Neural-network predictions for possibly hypothetical materials:

1. CdInGaS4 (I-4): ML-r2SCAN+rVV10 distance to the next valence band 0.003 eV